Crystal	Space group	Theory	Result
BaZn2Ga2N4	Cm	ML-r2SCAN meta-GGA	electronic part of the relative permittivity (ε_el) 6.47
Mg2BaS3	#25	ML-r2SCAN and r2SCAN+rVV10	electronic part of the relative permittivity (ε_el) 4.50
Ga5Ca6O15	#4	ML-r2SCAN+U and HSE06	electronic part of the relative permittivity (ε_el) 3.19
V6CaSrO16	#21	ML-PBEsol+U	electronic part of the relative permittivity (ε_el) 4.21
TlCs3F6	#139	ML-HSE06 hybrid DFT	electronic part of the relative permittivity (ε_el) 2.19
Bi5Cu9Mg6Se15	#166	ML-HSE06, on the structure from r2SCAN	ε_∞ (HSE06) 9.9
PtGeS	#29	ML-r2SCAN meta-GGA	electronic part of the relative permittivity (ε_el) 16.3
Mg2Ca2As3	#12	ML-r2SCAN meta-GGA	electronic part of the relative permittivity (ε_el) 8.6